Properties predicted by machine learning for real and hypothetical materials (not calculations)

Sc$_{3}$AlH$_{4}$Pt$_{4}$O$_{16}$ in P$\bar{1}$, for T = 300 K; ML-r2SCAN+rVV10; median lifetime of the phonons responsible for heat conduction: 23.5 ps
RbIrCdH$_{6}$ in P312, for T = 300 K; ML-r2SCAN+rVV10; median lifetime of the phonons responsible for heat conduction: 11.0 ps